hexagonal Sc₃Cu₃PtAu₂ in P6̄2m, #189 by ML-r²SCAN => interband contribution to ε2 at 1.5 eV 16.9
tetragonal Zr₄NbFe₄ in I4/m, #87 by ML-r²SCAN => interband contribution to ε2 at 1.5 eV 32.0
Zr2NbB2 in P4/mbm by ML-r²SCAN => interband contribution to ε2 at 1.5 eV 21.1
orthorhombic SrPtGa₂ in Cmcm, #63 by ML-r²SCAN => interband contribution to ε2 at 1.5 eV 19.4
monoclinic SiGa₂Al₃ in C2/c, #15 by ML-r²SCAN => interband contribution to ε2 at 1.5 eV 53.5
rhombohedral Sc₄S₃ in R3̄m, #166 by ML-r²SCAN => interband contribution to ε2 at 1.5 eV 18.8
tetragonal RuIr₆Cu in P4/mmm, #123 by ML-r²SCAN => interband contribution to ε2 at 1.5 eV 61.2
tetragonal Ba₂PdGa₄Si₃ in P4̄m2, #115 by ML-r²SCAN => interband contribution to ε2 at 1.5 eV 24.7
TiZn7Cu10Ag2 in Pmmm by ML-r²SCAN => interband contribution to ε2 at 1.5 eV 30.4
tetragonal In₄CuAu₃ in I4₁/amd, #141 by ML-r²SCAN => interband contribution to ε2 at 1.5 eV 29.6
orthorhombic AsCr₂O₆ in Cmcm, #63 by ML-r²SCAN => interband contribution to ε2 at 1.5 eV 1.22
monoclinic Y₄RhSi in C2/c, #15 by ML-r²SCAN => interband contribution to ε2 at 1.5 eV 19.0
cubic MgBi₂Rh₅S₆ in Fd3̄m, #227 by ML-r²SCAN => interband contribution to ε2 at 1.5 eV 14.4
KRh14Te2 in P4/mmm by ML-r²SCAN+rVV10 => interband contribution to ε2 at 1.5 eV 37.0
tetragonal NiPt₄CuZn₂ in P4/mmm, #123 by ML-r²SCAN => interband contribution to ε2 at 1.5 eV 27.9
hexagonal Y₂Co₇B₃ in P6/mmm, #191 by ML-r²SCAN => interband contribution to ε2 at 1.5 eV 30.4